Crystal & Space group & Theory & r2SCAN gap with SOC [eV] \\
\hline
Cs₂RbScCl₆ & Fm-3m, #225 & ML-r2SCAN with spin–orbit coupling & 4.75 \\
C₈H₁₈N₈O₄Se₂ & P2₁/c, #14 & ML-r2SCAN with spin–orbit coupling & 3.53 \\
Cs₂RbThPt₂O₄ & I4mm, #107 & ML-r2SCAN with spin–orbit coupling & 0.62 \\
Ir₂Cd₃H₁₂ & P1, #1 & ML-r2SCAN with spin–orbit coupling & 2.94 \\